Task: estimate the ML-r2SCAN+rVV10 result for As$_{2}$CsRbS$_{4}$ in C2, monoclinic.
Answer: predicted minimum direct band gap 2.13 eV

Q: What does ML-DFT-HSE06 give for Pb$_{2}$S$_{3}$Sn in Imm2, orthorhombic?
A: The predicted minimum direct band gap is 0.38 eV.

Q: What does ML-DFT-HSE06 give for FeMg$_{2}$O$_{6}$Os in R3, rhombohedral?
A: The predicted minimum direct band gap is 2.42 eV.

Q: What does ML-DFT-r2SCAN give for Cs3HgH5 in I4/mcm?
A: The predicted minimum direct band gap is 3.06 eV.

Q: What does ML-DFT-HSE06 give for As$_{3}$Se$_{6}$Tb in P2$_{1}$/m, monoclinic (remark: 4f levels left out)?
A: The predicted minimum direct band gap is 1.05 eV.

Q: What does ML-DFT-HSE06 give for AlAsCCa$_{3}$Cl$_{2}$ in Pnma, orthorhombic?
A: The predicted minimum direct band gap is 2.04 eV.

Task: estimate the ML-DFT-HSE06 result for AsMg$_{3}$P$_{2}$Y in P3m1, trigonal.
Answer: predicted minimum direct band gap 2.38 eV

Task: estimate the ML-DFT-r2SCAN result for CdF$_{6}$RbTl in C2/c, monoclinic.
Answer: predicted minimum direct band gap 3.69 eV

Task: estimate the ML-DFT-HSE06 result for Be$_{2}$Mg$_{2}$N$_{4}$Ti in R$\bar{3}$m, rhombohedral.
Answer: predicted minimum direct band gap 2.27 eV

Q: What does ML-DFT-HSE06 give for Tl2SeSnTe4 in I-42m?
A: The predicted minimum direct band gap is 0.77 eV.

Q: What does ML-r2SCAN+U give for Mo$_{3}$O$_{9}$Sr in P3, trigonal?
A: The predicted minimum direct band gap is 1.17 eV.

Q: What does ML-r2SCAN+rVV10 give for Fr2NaScCl6 in P-1?
A: The predicted minimum direct band gap is 4.47 eV.

Q: What does ML-r2SCAN+rVV10 give for KLaSTe in R3m, rhombohedral?
A: The predicted minimum direct band gap is 2.43 eV.

Q: What does ML-DFT-r2SCAN give for Ba$_{4}$CsO$_{6}$P$_{3}$Pu in P2/m, monoclinic?
A: The predicted minimum direct band gap is 0.34 eV.

Task: estimate the ML-DFT-r2SCAN result for Al$_{3}$O$_{5}$ in P$\bar{1}$, triclinic.
Answer: predicted minimum direct band gap 3.86 eV

Q: What does ML-DFT-r2SCAN give for BaF$_{5}$Y in Immm, orthorhombic?
A: The predicted minimum direct band gap is 7.52 eV.

Q: What does ML-r2SCAN+rVV10 give for CaEuF4 in P2/m?
A: The predicted minimum direct band gap is 0.72 eV.

Q: What does ML-r2SCAN+rVV10 give for MnZn2Ga2P4 in Pbcm?
A: The predicted minimum direct band gap is 0.71 eV.

Task: estimate the ML-DFT-HSE06 result for Rb$_{2}$S$_{9}$Si$_{4}$ in P31m, trigonal.
Answer: predicted minimum direct band gap 3.67 eV

Task: estimate the ML-DFT-HSE06 result for K$_{2}$MgNb$_{2}$O$_{10}$Se in P1, triclinic.
Answer: predicted minimum direct band gap 4.44 eV

Q: What does ML-DFT-HSE06 give for CsF$_{6}$GaSr in P312, trigonal?
A: The predicted minimum direct band gap is 8.17 eV.

Q: What does ML-r2SCAN+U+rVV10 give for AgF$_{5}$FeRb in C2/c, monoclinic?
A: The predicted minimum direct band gap is 2.15 eV.

Q: What does ML-GW (G0W0@r2SCAN) give for AlHO$_{8}$W$_{2}$ in C2/m, monoclinic?
A: The predicted minimum direct band gap is 5.13 eV.

Q: What does ML-r2SCAN+rVV10 give for C$_{22}$H$_{30}$MgF$_{4}$O$_{12}$ in P$\bar{1}$, triclinic?
A: The predicted minimum direct band gap is 3.64 eV.

Q: What does ML-DFT-r2SCAN give for Al$_{3}$Na$_{2}$O$_{14}$Si$_{3}$TbTl$_{2}$ in Cc, monoclinic (remark: 4f levels left out)?
A: The predicted minimum direct band gap is 4.32 eV.

Task: estimate the ML-DFT-HSE06 result for Br$_{2}$Cl$_{8}$PbRb$_{8}$ in Immm, orthorhombic.
Answer: predicted minimum direct band gap 5.12 eV

Q: What does ML-DFT-HSE06 give for Na2FeZnH6 in P-3m1?
A: The predicted minimum direct band gap is 3.28 eV.

Task: estimate the ML-DFT-r2SCAN result for F$_{4}$Hf in Fdd2, orthorhombic.
Answer: predicted minimum direct band gap 7.24 eV

Q: What does ML-r2SCAN+rVV10 give for K2Sr2Ce2CdH4Cl22 in P-1?
A: The predicted minimum direct band gap is 1.35 eV.

Task: estimate the ML-DFT-r2SCAN result for CsMgNbO$_{4}$ in P6$_{3}$, hexagonal.
Answer: predicted minimum direct band gap 5.33 eV

Task: estimate the ML-DFT-HSE06 result for Hf$_{7}$O$_{15}$Sr in P1, triclinic.
Answer: predicted minimum direct band gap 5.89 eV

Q: What does ML-DFT-r2SCAN give for Bi$_{3}$Cu$_{2}$Nb$_{3}$O$_{14}$ in R$\bar{3}$m, rhombohedral?
A: The predicted minimum direct band gap is 0.63 eV.